According to ML-r2SCAN+rVV10, R-3m Bi4Se3(0001) on Fd-3m Ge(111) (remark: this method failed a lab check) has a work of interfacial separation of 0.91 J m-2.
At the ML-r2SCAN+rVV10 with HSE06 band edges level, Pm-3n W(110) on R-3m Bi2Se3(0001) (remark: this method failed a lab check) shows a φ_Bn of -0.53 eV.
According to ML-HSE, non-crystalline 65.8SiO2·22.1La2O3·7.4Al2O3·4.7Ta2O5 (remark: a learned potential made the glass) has an estimated energy gap including band tails of 5.63 eV.
At the ML-r²SCAN level, Tl3K2IO6 (Pa-3) shows a m_e* of 0.67 m0.
According to ML-r2SCAN+rVV10, AlOBr (Pmmn) has a m_e* of 0.38 m0.
At the ML-r2SCAN with HSE06 band edges level, a ZrNi2Ga/H-terminated diamond (001) stack (remark: this method failed a lab check) shows a φ_Bn of 4.67 eV.
According to ML-r2SCAN on a learned potential's paths, magnesium vacancy diffusion in Mg3Au2 (No. 148) (path: the easiest) has an E_m of 0.61 eV.
According to ML-r2SCAN+rVV10, amorphous Hf62Zr38 oxynitride with 50% N (remark: a learned potential made the glass) has an energy of formation from the elements of -2.67 eV per atom.
According to ML-r2SCAN+rVV10, SiP3Se6 (No. 36) has an elastic shear modulus of 7.5 GPa.
According to ML-r²SCAN, a Ta2Si/AlGaN2 (000-1) stack has an interface energy of 1.53 J m-2.
According to ML-r²SCAN, Ti3Mn2Ge3 (P63/mcm) has an estimated E_g of 0.00 eV.
According to ML-r2SCAN with HSE06 band edges, a vacant cobalt site (Va_Co) in Co2Si2O7 (No. 46) (growth conditions giving the lowest defect formation energy) (remark: further charges may be stable) has a defect formation energy at mid-gap of 3.40 eV.
At the ML model of the study of adsorption in HSE06+D4 (starting from r2SCAN's structures) level, the (01-15) face of Hf3Mn2Fe7 (No. 166) shows a HSE06+D4 adsorption energy of sulfur of -3.51 eV.
According to ML-r2SCAN+rVV10 with HSE06 band edges, a selenium-on-strontium antisite defect (Se_Sr) in SrB4Se7 (No. 31) (remark: further charges may be stable) has a transition level ε(+1/0) measured from the VBM of 0.34 eV.
According to ML-r2SCAN with HSE06 band edges, a Mg2La/Ge (111) stack (remark: this method failed a lab check) has a φ_Bn of 0.45 eV.
According to ML-r2SCAN+rVV10, the (110) face of HgZn2Te2Se (No. 36) (from the bulk band edges) has an ionization potential of 5.37 eV.